Machine-learning estimates, not calculations

surrogate r2SCAN+rVV10 run on orthorhombic LaYO3(001)/cubic InP(100) finished: work of interfacial separation = 1.1 J/m2
surrogate r2SCAN+rVV10 run on cubic VN(100)/hexagonal Be(10-11) finished: work of interfacial separation = 1.77 J/m2
surrogate r2SCAN+rVV10 run on hexagonal LaBr3(10-10)/tetragonal NaMgAs(101) finished: work of interfacial separation = 0.43 J/m2
surrogate r2SCAN+rVV10 run on tetragonal Zr3Ge(100)/cubic RuS2(100) (remark: this method failed a lab check: work of separation) finished: work of interfacial separation = 3.74 J/m2
surrogate r2SCAN+rVV10 run on rhombohedral PdCoO2(01-15)/tetragonal NbPd3(001) finished: work of interfacial separation = 3.98 J/m2
surrogate r2SCAN+rVV10 run on Pnnm PtO2(010) on P-3m1 La2O2S(01-11) finished: work of interfacial separation = 0.93 J/m2
surrogate r2SCAN+rVV10 run on rhombohedral BiI3(01-12)/orthorhombic Ca3VN3(010) finished: work of interfacial separation = 0.74 J/m2
surrogate r2SCAN+rVV10 run on orthorhombic CaH2(100)/monoclinic ZrO2(11-1) finished: work of interfacial separation = 1.45 J/m2
surrogate r2SCAN+rVV10 run on cubic Co2MnGa(100)/tetragonal CuAu(001) finished: work of interfacial separation = 4.35 J/m2
surrogate r2SCAN+rVV10 run on Pm-3m Ti3AlC(110) on C2/m Ni3Sn4(001) finished: work of interfacial separation = 3.55 J/m2
surrogate r2SCAN+rVV10 run on C49 ZrSi2(010)/cubic NaCl(100) (remark: this method failed a lab check: work of separation) finished: work of interfacial separation = 0.57 J/m2
surrogate r2SCAN+rVV10 run on rock-salt KI(100)/pyrochlore La2Sn2O7(100) finished: work of interfacial separation = 0.39 J/m2
surrogate r2SCAN+rVV10 run on C2/m Nb2Se(100) on P63/mmc Re(10-10) finished: work of interfacial separation = 3.05 J/m2
surrogate r2SCAN+rVV10 run on C15 YPt2(110)/bcc Nb(110) finished: work of interfacial separation = 3.94 J/m2
surrogate r2SCAN+rVV10 run on tetragonal Zr3Te(100)/tetragonal FePd(001) finished: work of interfacial separation = 3.62 J/m2
surrogate r2SCAN+rVV10 run on Y(0001) on TiC(110) (rock salt structure) (remark: this method has passed no lab check, and failed one on pairs that react) finished: work of separation (WoS) = 4.27 J/m2
surrogate r2SCAN+rVV10 run on Cmcm CrB(111) on Fm-3m Ca(111) finished: work of interfacial separation = 2.51 J/m2
surrogate r2SCAN+rVV10 run on cubic SrO(100)/orthorhombic LaAsTe(001) finished: work of interfacial separation = 0.85 J/m2
surrogate r2SCAN+rVV10 run on fcc Cu(110)/orthorhombic Pd7Se4(110) finished: work of interfacial separation = 2.65 J/m2
surrogate r2SCAN+rVV10 run on CrB-type TaB(010)/orthorhombic Ba5Sb4(100) (remark: this method failed a lab check: work of separation) finished: work of interfacial separation = 2.32 J/m2
surrogate r2SCAN+rVV10 run on cubic HfRu(110)/stannite Cu2CdSnTe4(001) (remark: this method failed a lab check: work of separation) finished: work of interfacial separation = 2.1 J/m2
surrogate r2SCAN+rVV10 run on B2 TbMg(100)/cubic PbS(100) (remark: this method failed a lab check: work of separation) finished: work of interfacial separation = 2.4 J/m2
surrogate r2SCAN+rVV10 run on hexagonal InN(11-20)/anti-Ruddlesden-Popper Ca4P2O(101) finished: work of interfacial separation = 1.64 J/m2
surrogate r2SCAN+rVV10 run on bcc Nb(100)/tetragonal FePd(101) finished: work of interfacial separation = 3.74 J/m2